Surrogate-model predictions

With estimated r²SCAN+rVV10, we obtain for the P6$_3$/mmc Re(10$\bar{1}$1)/Cmcm ScGe$_2$(010) interface a work of separation per unit area of 4.65 J/m^2. Calculations on I41/amd Mo2N(001) on Pm-3m RuAl(111) with estimated r²SCAN+rVV10 yield a work of separation per unit area of 4.03 J/m^2.